Properties predicted by machine learning (not first-principles results):

Calculations on a (111) slab of AgF (Fm-3m) (from the bulk band edges) with ML-hybrid DFT (HSE06) yield an ionisation energy of 7.4 eV.
With ML-DFT (r2SCAN), we obtain for SmBi₂O₄I (P4/mmm) a valence-band hole effective mass of 0.8 m_0.